Estimated by a model fitted to DFT

compound	method	remark	work per unit area to separate the interface into two free surfaces [J/m^2]
rhombohedral NaTmS2(10-14) with a tetragonal Hf3Si2(100) overlayer	ML-predicted r²SCAN+rVV10	this method failed a lab check: work of separation	1.67
P63/mmc NiAs(10-10) on P63mc AlN(10-10)	ML-predicted r²SCAN+rVV10	this method failed a lab check: work of separation	1.47
Cmcm FeAl6(111) on P4/nmm InBi(001)	ML-predicted r²SCAN+rVV10	-	0.87
trigonal Ge2As2Te5(0001) with a hexagonal Ti2AlN(0001) overlayer	ML-predicted r²SCAN+rVV10	this method failed a lab check: work of separation	2.38